# Approximate values from a learned model for materials that may not exist

Compound, Symmetry, Method, Electronic permittivity
trigonal Al11CrIn3Te18Se4, P3, ML-r2SCAN and r2SCAN+rVV10, 6.61